A machine-learned model estimated all of the following values to approximate the stated functional; they are not calculations or measurements. Some random noise has been added.

For Cr(110) on Pb-terminated PbTiO3(100) with 0.62 ML of nitrogen where the two meet (remark: not checked against measurements), the work of separation (relaxed, with the impurity staying on whichever surface gives the lower energy) expected from ML-predicted r²SCAN is 0.34 J/m².
The ML-predicted r²SCAN prediction for the relaxed work of separation of the Hf(0001)/LiCl(001) boundary decorated with boron impurities at 9.3e14 cm⁻² (remark: not checked against measurements) is 0.65 J/m².
For the 1NN complex of the gold adatom with the Mg_Te substitutional defect in 1L MoTe2, the neutral-pair binding energy expected from ML-predicted HSE06 is 1.8 eV.
At the ML-predicted HSE06 level, the pair binding energy (neutral defects, positive = bound) for Sb on Si's site next to interstitial Zn in diamond cubic Si (Fd-3m) is 0.4 eV.
The entry for In on Ge's site next to interstitial Ni in diamond-cubic Ge (Fd-3m) records the ML-predicted HSE06 binding energy (> 0 is attractive) for neutral defects as 1.1 eV.
ML-predicted HSE06 | a defect pair of a Mn interstitial defect and a Cu-for-Ga substitution in zinc-blende AsGa (F-43m, #216) | binding energy (positive if they attract) (between neutral defects) | about 2.5 eV
The ML-predicted HSE06 functional places the association energy (neutral pair from neutral constituents, energy cost of separating the pair) for the Co-Ga pair (Co_{i}–Ga_{Si}) in zinc-blende Si0.5Ge0.5 (ordered mixed crystal) at 1.2 eV.
Within the ML-predicted HSE06 approximation, the binding energy (positive if they attract) (between neutral defects) for the Se$_{Ge}$–Au$_{i}$ pair in Ge takes the value 1.3 eV.
With ML-predicted r²SCAN, the interfacial segregation energy (energy at the preferred interface site, taking the semiconductor interior as zero) for a substitutional zinc atom where ScAl3 meets Si(110) (remark: an idealized interface) is -2.1 eV.
The predicted capture energy (drop in energy on adding one neutral interstitial to the neutral cluster) for the Ru_i defect added to a dopant-vacancy complex of composition Mg4V in diamond-cubic germanium, using ML-predicted HSE06, is 2.4 eV.
ML-predicted r²SCAN puts the relaxed work of adhesion for Fe(110) on Pd-terminated PdCoO2(0001) with 1.0e15 atoms/cm² of hydrogen between them (remark: not checked against measurements) at 3.2 J/m².
System: the Mn-H pair (Mn_{i}–H_{O}) in hexagonal La2O3 (P-3m1); functional: ML-predicted HSE06; binding energy (positive if they attract) (between neutral defects): 2.7 eV.
For the Sn(100)/HfSi2(111) boundary decorated with nitrogen at 1.33 monolayer coverage (remark: not checked against measurements), the work of adhesion (energy per area to part the interface into relaxed surfaces, leaving the impurity where the energy is lower) at the ML-predicted r²SCAN level of theory is 0.4 J/m².
We report the ML-predicted r²SCAN segregation energy (minimum dopant energy over interface sites minus its energy within the semiconductor) for the Zn_Si substitutional defect at the interface between TiRu (relaxed from COD 1537946) and Si(001) (remark: an idealized interface) as -2.5 eV.
The full dissociation energy (cost of separating the cluster into a vacancy and individual dopants, all neutral) that ML-predicted HSE06 assigns to a vacant site bordered by three Se and one Te in substitutional positions in Si (silicon) is 10.97 eV.
